compound; space group; case; functional; defect formation energy [eV]
B2 RhBe; -; neutral missing rhodium atom, in the rhodium-rich limit; ML-DFT-r2SCAN; 2.21
IrCo2; P-3m1; neutral Ir vacancy, Ir-rich; ML-DFT-r2SCAN; 1.59
LaFe2Al20; Fd-3m, #227; neutral missing aluminum atom, in the aluminum-rich limit; ML-DFT-r2SCAN; 0.49
AgCaInTe3; Cm; neutral Ag vacancy, Ag-rich; ML-r2SCAN+rVV10; 0.51
Ga2S3; Pnma, #62; neutral missing sulfur atom, in the sulfur-rich limit; ML-r2SCAN+rVV10; 2.21
AuAlWO6; P-1, #2; neutral missing oxygen atom, in the oxygen-rich limit; ML-r2SCAN+rVV10; 2.28
Sr3Au4Zn4; Immm, #71; neutral missing zinc atom, in the zinc-rich limit; ML-DFT-r2SCAN; 0.69
Sb16Te21S3; P-1; neutral Te vacancy, Te-rich; ML-r2SCAN+rVV10; 1.25
Y3Nb2N6; I4/mmm; neutral N vacancy, N-rich; ML-DFT-r2SCAN; 2.64
Ca2PdSb; P-4m2, #115; neutral missing palladium atom, in the palladium-rich limit; ML-DFT-r2SCAN; 0.59
Hf13Nb3Cr2N17; R3m; neutral N vacancy, N-rich; ML-DFT-r2SCAN; 1.07
BaAuGa; P6_3/mmc, #194; neutral missing gallium atom, in the gallium-rich limit; ML-DFT-r2SCAN; 0.86
RbNi4(BO3)3; P2/c, #13; neutral missing boron atom, in the boron-rich limit; ML-DFT-r2SCAN; 8.13
Ca3Y4Si4; I-43m, #217; neutral missing calcium atom, in the calcium-rich limit; ML-DFT-r2SCAN; 1.22
CaSiO3; C2/c; neutral O vacancy, O-rich; ML-DFT-r2SCAN; 5.59
Rh3MnIn3Si2; P-62m, #189; neutral missing manganese atom, in the manganese-rich limit; ML-DFT-r2SCAN; 0.45